Q: What does ML-DFT (r2SCAN) give for TaSi2 on Cd2SeTe(110)?
A: The interface energy is 1.61 J/m².

Task: estimate the ML-r2SCAN+rVV10 result for Ag3Sb2AsSe6 (Pbcm).
Answer: shear modulus 14.8 GPa